Approximate values: calculated results with some random noise added.

For B for Si in plane 3 (site 2, with 4 Si as neighbours) at a contact of amorphous Ti0.50Si0.50 on Si, sample 10, the dopant segregation energy referenced to the bulk expected from approximate r2SCAN (Ansatz, on VASP's structure) is about -0.44 eV.
Checked the approximate r²SCAN ΔE<sub>seg</sub> (Si<sub>0.5</sub>Ge<sub>0.5</sub> bulk → interface) for Si<sub>0.5</sub>Ge<sub>0.5</sub> on Ge(001) with a substitutional Zn impurity (Ge or Si site) at the interface (sheet concentration of 0.78×10¹⁴ atoms/cm²) (remark: the alloy is an ordered stand-in) and got about -0.3 eV.
The value we adopt for the approximate HSE E<sub>b</sub> (neutral pair from neutral constituents, isolated defects minus complex) of the lithium-fluorine pair (Li<sub>Be</sub>–F<sub>O</sub>) in wurtzite BeO is about 8.1 eV.
Q: What is the approximate HSE conduction band discontinuity ΔE<sub>c</sub> (positive if higher in Ge) for the interface of Ge on Si0.25Ge0.75(001) (remark: the alloy is an ordered stand-in)? A: about 0.0 eV.
As for the titanium-magnesium pair (Ti<sub>Hf</sub>–Mg<sub>Hf</sub>) in monoclinic HfO<sub>2</sub> (P2<sub>1</sub>/c), the E<sub>b</sub> (Mg<sub>Hf</sub><sup>0</sup> + Ti<sub>Hf</sub><sup>0</sup> -> (Mg<sub>Hf</sub>-Ti<sub>Hf</sub>)<sup>0</sup>, isolated defects minus complex) with approximate HSE comes out at about 0.35 eV.
Note that the approximate r2SCAN with HSE06 band edges electron barrier height for a TiPt<sub>8</sub>/CdTe(001) Schottky junction (remark: this method failed its lab check) is about 0.47 eV.
The table lists the approximate r2SCAN+rVV10 interfacial work of separation for a HoHg(100)/ZrC(100) junction as about 2.24 J/m2.
Here the E<sub>b</sub> (Hf<sub>La</sub><sup>-1</sup> + Y<sub>La</sub><sup>0</sup> -> (Hf<sub>La</sub>-Y<sub>La</sub>)<sup>-1</sup>, isolated defects minus complex) for the yttrium-hafnium pair (Y<sub>La</sub>–Hf<sub>La</sub>) in hexagonal La<sub>2</sub>O<sub>3</sub> (P-3m1) is given by approximate PBE0 as about -0.02 eV.
Our approximate HSE estimate of the E<sub>b</sub> (neutral pair from neutral constituents, isolated defects minus complex) for the vacancy-vacancy pair (V<sub>F</sub>–V<sub>F</sub>) in fluorite CaF<sub>2</sub> is about 0.4 eV.
The predicted three-dimensional migration energy for interstitial vanadium diffusion in indium phosphide InP (doubly positive, unpaired electrons: 3), using approximate HSE, is about 0.9 eV.
Approximate r2SCAN with HSE06 band edges | a TiGe<sub>2</sub>/ZnTe(001) Schottky junction (remark: this method failed a lab check: a barrier's change between two contacts on one III–V crystal; this method failed a lab check: a barrier's change between two nitrides or other such compounds on Si or Ge) | hole barrier height | about 1.4 eV
